According to ML-r2SCAN+rVV10 with HSE06 band edges, Ibam SiS2(010) deposited on Ia-3 Lu2O3(100) has a VBO (SiS2 − Lu2O3) of 0.10 eV.
According to ML-r2SCAN+rVV10 with HSE06 band edges, R3m MoS2(0001) deposited on P4_2/mbc SeO2(100) has a VBO (MoS2 − SeO2) of 3.74 eV.
At the ML-r2SCAN+rVV10 with HSE06 band edges level, F-43m AlP(100) deposited on Cmcm CaPtO3(011) shows a VBO (AlP − CaPtO3) of 0.44 eV.
According to ML-r2SCAN+rVV10 with HSE06 band edges, P-3m1 Ba5Ta4O15(0001) deposited on P6_3/mmc MoSe2(0001) has a VBO (Ba5Ta4O15 − MoSe2) of -0.83 eV.
According to ML-r2SCAN+rVV10 with HSE06 band edges, R-3 BaSnF6(01-12) deposited on P-3m1 CaMg2As2(0001) has a VBO (BaSnF6 − CaMg2As2) of -6.81 eV.
At the ML-r2SCAN+rVV10 with HSE06 band edges level, Fm-3m BaF2(111) deposited on P-42_1m BaTe3(100) shows a VBO (BaF2 − BaTe3) of -4.10 eV.
At the ML-r2SCAN+rVV10 with HSE06 band edges level, Fm-3m PbSe(100) deposited on Pnma Ca2SiO4(110) shows a VBO (PbSe − Ca2SiO4) of 2.82 eV.
At the ML-r2SCAN+rVV10 with HSE06 band edges level, Fm-3m BaO(100) deposited on R-3c Al2O3(0001) shows a VBO (BaO − Al2O3) of 2.06 eV.
At the ML-r2SCAN+rVV10 with HSE06 band edges level, Pnma SrHfO3(010) on P4/nmm BiOI(001) shows a VBO (SrHfO3 − BiOI) of 0.61 eV.
According to ML-r2SCAN+rVV10 with HSE06 band edges, I4/mmm K2HgO2(101) deposited on P-3m1 CaPt2Bi2(10-11) has a VBO (K2HgO2 − CaPt2Bi2) of -2.47 eV.
At the ML-r2SCAN+rVV10 with HSE06 band edges level, Pa-3 MgTe2(110) on R-3m Sr3V2O8(01-15), fit 2 shows a VBO (MgTe2 − Sr3V2O8) of 3.40 eV.
According to ML-r2SCAN+rVV10 with HSE06 band edges, Pna2_1 ZnSiN2(010) deposited on Fd-3m Si(110), lattice match 3 has a VBO (ZnSiN2 − Si) of -2.40 eV.
According to ML-r2SCAN+rVV10 with HSE06 band edges, I-42m Zr3GeO8(001) deposited on I-42d CuGaSe2(110) has a VBO (Zr3GeO8 − CuGaSe2) of -3.44 eV.
At the ML-r2SCAN+rVV10 with HSE06 band edges level, I4_1/a CaMoO4(001) deposited on P2_1/m PbTi3O7(001) shows a VBO (CaMoO4 − PbTi3O7) of -1.84 eV.
According to ML-r2SCAN+rVV10 with HSE06 band edges, Pmc2_1 ScAlN2(100) [wurtzite (11-20)] deposited on P2_1/c HfO2(10-1) has a VBO (ScAlN2 − HfO2) of 1.67 eV.
At the ML-r2SCAN+rVV10 with HSE06 band edges level, C2/c Bi2Ti4O11(201) deposited on Pnnm RuAs2(010) shows a VBO (Bi2Ti4O11 − RuAs2) of -2.01 eV.
At the ML-r2SCAN+rVV10 with HSE06 band edges level, I4/mcm AgAuF4(112) deposited on R-3m GeSb2Te4(0001) shows a VBO (AgAuF4 − GeSb2Te4) of -1.94 eV.
According to ML-r2SCAN+rVV10 with HSE06 band edges, P6_3/mmc SrIn2P2(0001) deposited on F-43m SiGe(110) has a VBO (SrIn2P2 − SiGe) of 0.00 eV.
At the ML-r2SCAN+rVV10 with HSE06 band edges level, P4/nmm BaHI(001) deposited on I4_1/amd TiO2(101) shows a VBO (BaHI − TiO2) of 2.37 eV.
According to ML-r2SCAN+rVV10 with HSE06 band edges, P4_2/ncm AuI(001) deposited on Fd-3m Ge(110) has a VBO (AuI − Ge) of -0.86 eV.
At the ML-r2SCAN+rVV10 with HSE06 band edges level, P3_221 SiO2(10-10) deposited on Pm-3m BaSnO3(100) shows a VBO (SiO2 − BaSnO3) of -1.12 eV.
At the ML-r2SCAN+rVV10 with HSE06 band edges level, Fm-3m MgO(100) deposited on Pnnm RuP2(010) shows a VBO (MgO − RuP2) of -0.63 eV.
At the ML-r2SCAN+rVV10 with HSE06 band edges level, Fm-3m KI(100) deposited on P-3m1 TiS2(0001) shows a VBO (KI − TiS2) of -0.17 eV.
According to ML-r2SCAN+rVV10 with HSE06 band edges, Fm-3m ZrO2(110) on Pm-3m KHgF3(100) has a VBO (ZrO2 − KHgF3) of -0.01 eV.
At the ML-r2SCAN+rVV10 with HSE06 band edges level, Fm-3m LuN(100) on P41212 MgAs4(101) shows a VBO (LuN − MgAs4) of -0.15 eV.
According to ML-r2SCAN+rVV10 with HSE06 band edges, Pbcm CaNb2O4(010) deposited on R-3c RhF3(0001) has a VBO (CaNb2O4 − RhF3) of 2.10 eV.
According to ML-r2SCAN+rVV10 with HSE06 band edges, P4_2/nmc ZrO2(101) deposited on P-3m1 Tm2O2S(0001) (remark: 4f levels left out) has a VBO (ZrO2 − Tm2O2S) of -1.37 eV.
At the ML-r2SCAN+rVV10 with HSE06 band edges level, R-3m Ba3V2O8(0001) deposited on Fm-3m Rb2S(110) shows a VBO (Ba3V2O8 − Rb2S) of -2.36 eV.
At the ML-r2SCAN+rVV10 with HSE06 band edges level, Pnma CaTiO3(010) deposited on Pbam Ca2SnO4(010) shows a VBO (CaTiO3 − Ca2SnO4) of 0.13 eV.
According to ML-r2SCAN+rVV10 with HSE06 band edges, I-43m Li3NbO4(110) deposited on Fd-3m Ge(111), lattice match 3 has a VBO (Li3NbO4 − Ge) of -4.12 eV.
At the ML-r2SCAN+rVV10 with HSE06 band edges level, Fd-3m Si(100) deposited on P4_2/mnm MnF2(100) shows a VBO (Si − MnF2) of 2.38 eV.
According to ML-r2SCAN+rVV10 with HSE06 band edges, P-3m1 ZrSe2(0001) deposited on Pm-3m CsCl(110) has a VBO (ZrSe2 − CsCl) of 0.88 eV.